Approximate values from a learned model for real and hypothetical materials (not first-principles results)

Task: estimate the ML-r2SCAN result for the (110) surface of GeZrO4 [Pban].
Answer: ionization potential 7.82 eV

Q: What does ML-r2SCAN give for the (041) surface of Na4(NO3)2·3H2O [C2/c]?
A: The ionization potential is 5.38 eV.

Task: estimate the ML-r2SCAN result for the (001) surface of CaNd2O4 [Pnma] (remark: 4f levels left out).
Answer: ionization potential 5.69 eV

Q: What does ML-r2SCAN+rVV10 give for the (103) surface of BCl3 [Pmmn]?
A: The ionization potential is 7.86 eV.

Q: What does ML-r2SCAN+rVV10 give for the (001) surface of ZnBrSe3 [C2/m]?
A: The ionization potential is 5.87 eV.

Q: What does ML-r2SCAN+rVV10 give for the (111) surface of RbTlBr3 [Fm-3m]?
A: The ionization potential is 5.92 eV.

Q: What does ML-r2SCAN+rVV10 give for the (100) surface of Fe2GeO5 [I-43m]?
A: The ionization potential is 6.80 eV.

Q: What does ML-r2SCAN give for the (130) surface of CsTb2CuSe4 [Cmcm] (remark: 4f levels left out)?
A: The ionization potential is 4.30 eV.